compound	space group	method	remark	maximum zone-center phonon frequency (no LO-TO splitting) [1/cm]
triclinic GaZnCd₂Si₂As₅Se	P1	ML-HSEsol	without LO-TO splitting	410
BAl3P4	Ima2	ML-r2SCAN meta-GGA	without LO-TO splitting	620
Zr3SiB5	P-62m	ML-r2SCAN meta-GGA	without LO-TO splitting	797
trigonal Cd₂SrAs₂	P-3m1	ML-r2SCAN+rVV10	without LO-TO splitting	173